Surrogate-model predictions (not calculations).

According to ML-r²SCAN, crystalline Pb3NbC4 on amorphous Al2O3 (remark: a learned potential made the glass) has a work of separation with slabs frozen at the interface geometry of 0.59 J/m2. At the ML-r²SCAN level, largely disordered Zr3Ca on amorphous HfO2, with 4.5 O/nm² at the interface (remark: a learned potential made the glass) shows a work of separation with slabs frozen at the interface geometry of 3.67 J/m2. According to ML-r²SCAN, Nb3Al on amorphous HfSiO4 with 2 O/nm² between them (remark: a learned potential made the glass) has a work of separation with slabs frozen at the interface geometry of 1.77 J/m2. At the ML-r²SCAN level, crystalline Zr3Nb on amorphous HfSiO4 (remark: a learned potential made the glass) shows a work of separation with slabs frozen at the interface geometry of 3.07 J/m2. According to ML-r²SCAN, crystalline W3Ti on amorphous Al2O3, with 4.5 O/nm² at the interface (remark: a learned potential made the glass) has a work of separation with slabs frozen at the interface geometry of 2.22 J/m2. At the ML-r²SCAN level, In3Ni on amorphous ZrO2, with 4.5 O/nm² at the interface (remark: a learned potential made the glass) shows a work of separation with slabs frozen at the interface geometry of 2.33 J/m2. At the ML-r²SCAN level, crystalline Nb3TiN4 on amorphous Al2O3 (remark: a learned potential made the glass) shows a work of separation with slabs frozen at the interface geometry of 1.22 J/m2. According to ML-r²SCAN, Sr3Hf on amorphous ZrO2 (remark: a learned potential made the glass) has a work of separation with slabs frozen at the interface geometry of 3.29 J/m2.